Estimates, from a fitted model

Columns: ML-estimated energy gap [eV]; ML-estimated polycrystalline bulk modulus [gigapascals]
SrNb1.9Ta0.1V2O11, 2.1 64
P-421m Er0.98B0.02AgTe2, 1.2 46.9
B6ClCs3O10 (R3m, rhombohedral), 6.8 50.0
H9N7W3, 2.9 47.3
Tb0.85Eu0.15AsO4, 5.0 131
F6LaRb3, 9.2 29.8
Bi3O7Ta, 2.7 82
AgAs2In3S2, 0.76 54
InNbO6Pb2, 2.9 122
Pb2Ti4O9Br2, 2.7 77
Ba2MnO4, 1.4 89
Ca2KO10Ta3, 3.9 100
Ba2CaSe6Te (P21/c, monoclinic), 1.5 34.8
Na1.2Tl0.8ZnS2, 2.6 31.5
In2Ni2PbS8Si, 1.7 43.3
As4Br12H10O7, 3.0 10.4
C4H10HgTe2, 2.1 10.3
Sc0.9Al0.1N (P63mc, hexagonal), 2.0 202
As4CaO11, 4.4 81